compound, space group, theory, remark, result
Be3VSe4, P-4, ML-hybrid DFT (HSE06), -, predicted band gap 1.85 eV
Al₆In₂HgTe₄As₁₀, R3, ML-r²SCAN+rVV10, without LO-TO splitting, highest phonon wavenumber at q = 0 (without LO–TO splitting) 369 cm^-1